monoclinic CoPd5Sr2Si2Se4 in C2 / ML-DFT-r2SCAN / estimated band gap: 0.00 eV
Th(AsO4)Br in C2/m / ML-DFT-r2SCAN / hole mass: 1.28 m_e